Task: estimate the ML-r2SCAN+U result for orthorhombic ZnTi2NbO8 (#65).
Answer: universal anisotropy 2.38